Machine-learning estimates, not calculations

| crystal | functional | remark | interface separation energy [J m-2] |
|---|---|---|---|
| Na (110) deposited on KMgF3 (110) | surrogate r2SCAN+rVV10 | this method failed a lab check: work of separation | 0.4 |
| Sr2NBr (0001) deposited on Sc2Se3 (001) | surrogate r2SCAN+rVV10 | - | 0.4 |